Surrogate-model predictions for materials that may not exist (not first-principles results):

* Li12AgRu5Si6O29 [P4mm]: ML-HSE net magnetic moment μ 0.01 μB/atom
* PdZn3 [C2/c]: ML-r²SCAN net magnetic moment μ 0.00 μB/atom
* AcSbTe [P4/nmm]: ML-r²SCAN+rVV10 net magnetic moment μ 0.00 μB/atom
* rubidium lanthanum tantalate (RbLaTa2O7) [P4/mmm]: ML-r²SCAN net magnetic moment μ 0.00 μB/atom
* Ti5AlSi4 [P21]: ML-r²SCAN net magnetic moment μ 0.00 μB/atom
* CaAg2GeTe4 [I-42m]: ML-r²SCAN net magnetic moment μ 0.00 μB/atom
* RbTlHg4O6 [Pmmn]: ML-r²SCAN net magnetic moment μ 0.00 μB/atom
* BaMn3Fe42B12 [Fm-3m]: ML-r²SCAN net magnetic moment μ 1.62 μB/atom